Surrogate-model predictions

Q: What does estimated HSE give for Zn_In–Ca_In in bixbyite In2O3 (space group Ia-3, #206)?
A: The E_b ((Ca_In-Zn_In)[2-] from Ca_In[1-] + Zn_In[1-], positive means attraction) is -0.33 eV.

Q: What does surrogate HSE give for Li_Zr–Ga_Zr in monoclinic O2Zr?
A: The E_b ((Ga_Zr-Li_Zr)[2-] from Ga_Zr[1-] + Li_Zr[1-], positive means attraction) is 0.67 eV.

Task: estimate the ML-estimated HSE result for Y_Al–Fe_Al in corundum (Al2O3).
Answer: E_b ((Fe_Al-Y_Al)[1-] from Fe_Al[1-] + Y_Al[0], positive means attraction) 0.23 eV

Q: What does surrogate HSE give for W_Mo–Na_Mo in 2H-MoS2 (space group P63/mmc, #194)?
A: The E_b ((Na_Mo-W_Mo)[1-] from Na_Mo[1-] + W_Mo[0], positive means attraction) is 0.09 eV.

Q: What does ML-HSE give for Te on Ge's site next to interstitial Li in diamond-cubic Ge (space group Fd-3m)?
A: The E_b ((Te_Ge-Li_i)[1+] from Te_Ge[2+] + Li_i[1+] + 2 e⁻, positive means attraction) is 0.06 eV.

Task: estimate the estimated HSE result for the complex formed by an interstitial vanadium atom and a substitutional Zr impurity at the In site in CuAu-I ordered In0.5Ga0.5As (space group P-4m2, #115) (ordered alloy).
Answer: E_b (Fermi level at the valence band maximum, positive means attraction) -0.5 eV

Task: estimate the estimated HSE result for Cu_i–Al_Hf in m-HfO2.
Answer: E_b (Fermi level at the host's own trapped hole's level, positive means attraction) 0.65 eV

Q: What does ML-predicted HSE give for Nb_C–Cl_C in 4H-CSi (space group P63mc, #186)?
A: The E_b (neutral pair from neutral constituents, positive means attraction) is 0.99 eV.

Q: What does ML-predicted HSE give for Hf_La–C_O in A-La2O3?
A: The E_b ((C_O-Hf_La)[7+] from C_O[6+] + Hf_La[1+], positive means attraction) is 0.24 eV.

Task: estimate the ML-predicted HSE result for Na_Ga–Mn_Ga in monoclinic Ga2O3.
Answer: E_b (neutral pair from neutral constituents, positive means attraction) 1.76 eV

Task: estimate the surrogate HSE result for Cu_i–Al_C in cubic diamond (C).
Answer: E_b ((Al_C-Cu_i)[1+] from Al_C[0] + Cu_i[1+], positive means attraction) 1.22 eV

Q: What does ML-HSE give for interstitial Fe next to interstitial Li in diamond cubic Si (space group Fd-3m)?
A: The E_b (neutral pair from neutral constituents, positive means attraction) is 0.17 eV.

Q: What does ML-estimated HSE give for Te_O–Al_Si in sinoite (N2OSi2)?
A: The E_b ((Al_Si-Te_O)[3+] from Al_Si[1+] + Te_O[2+], positive means attraction) is 2.93 eV.

Q: What does ML-predicted HSE give for Si_B–Ge_B in h-BN?
A: The E_b ((Ge_B-Si_B)[1-] from Ge_B[1-] + Si_B[0], positive means attraction) is 0.54 eV.

Task: estimate the ML-estimated HSE result for Ni_In–Hf_In in zinc-blende InP.
Answer: E_b ((Hf_In-Ni_In)[1+] from Hf_In[1+] + Ni_In[0], positive means attraction) 0.02 eV

Task: estimate the ML-HSE result for O_i–Na_i in quartz (O2Si) (space group P3221, #154).
Answer: E_b (Fermi level in the middle of the gap, positive means attraction) 1.99 eV

Q: What does ML-HSE give for S_O–Mo_Zn in B4 OZn?
A: The E_b ((Mo_Zn-S_O)[2+] from Mo_Zn[2+] + S_O[0], positive means attraction) is -0.04 eV.

Q: What does ML-HSE give for La_Ga–Cd_Ga in hexagonal GaN?
A: The E_b ((Cd_Ga-La_Ga)[0] from Cd_Ga[0] + La_Ga[0], positive means attraction) is 0.33 eV.

Q: What does ML-predicted HSE give for H_i–P_As in cubic AsB (space group F-43m, #216)?
A: The E_b ((P_As-H_i)[0] from P_As[0] + H_i[0], positive means attraction) is 0.59 eV.

Task: estimate the ML-HSE result for Na_i–Vac_Zn in sphalerite SeZn.
Answer: E_b ((Vac_Zn-Na_i)[1-] from Vac_Zn[2-] + Na_i[1+], positive means attraction) 1.33 eV

Task: estimate the ML-predicted HSE result for Vac_Hf–Ba_Si in hafnon (HfO4Si).
Answer: E_b ((Ba_Si-Vac_Hf)[4-] from Ba_Si[0] + Vac_Hf[4-], positive means attraction) 2.56 eV

Task: estimate the estimated HSE result for Mg on Al's site next to interstitial Cu in rhombohedral LaAlO3 (space group R-3c).
Answer: E_b ((Mg_Al-Cu_i)[0] from Mg_Al[1-] + Cu_i[1+], positive means attraction) 0.38 eV

Q: What does surrogate HSE give for W on Ga's site next to interstitial Li in zinc-blende GaAs (space group F-43m)?
A: The E_b (neutral pair from neutral constituents, positive means attraction) is 0.63 eV.

Q: What does ML-estimated HSE give for Na_i–Hf_Al in wurtzite AlN (space group P63mc, #186)?
A: The E_b (Fermi level in the middle of the gap, positive means attraction) is -0.41 eV.